Surrogate-model predictions

monoclinic hafnium oxide, nearest-neighbor In_Hf–Mn_Hf pair by ML-predicted HSE06 (remark: shallow levels aren't counted) -> transition level ε(3−/2−) measured from the VBM 3.11 eV